# A fitted model's guesses (not calculations)

Mn3Fe2S5 (Pmmn) | ML-DFT-r2SCAN | unscreened plasma frequency 0.85 eV